- monolayer HfS2 on V(110): ML-r²SCAN+rVV10 with HSE06 band edges (remark: this method failed a lab check) electron barrier height 0.5 eV